All results below come from a machine-learned surrogate that estimates what the named method would give; none is a calculation or measurement. Some random noise has been added.

With exchange and correlation described by estimated HSE06, the binding energy (positive if they attract) (between neutral defects) for the Li_i–Nb_i center in α-Ge is 1.17 eV.
Applied to the Be–vacancy pair (Be_Si–V_Si) in silicon, estimated HSE06 gives the complex binding energy for neutral defects (energy cost of separating the pair) as 1.5 eV.
The estimated HSE06 value of the E_bind (neutral defects, energy cost of separating the pair) for a nearest-neighbor Li_Si–Zr_i pair in zinc-blende Si0.5Ge0.5 (compositionally ordered alloy) is 2.7 eV.
Note on the Agᵢ–Mn_Si pair in Si-I: binding energy of the complex for neutral pair from neutral constituents (isolated defects minus complex) with estimated HSE06 is about 1.8 eV.
For the defect in diamond-cubic germanium made by adding interstitial Zn to the Mg4V complex, we find the estimated HSE06 trap binding energy (last interstitial only, all species neutral, positive if trapped) to be 3.1 eV.
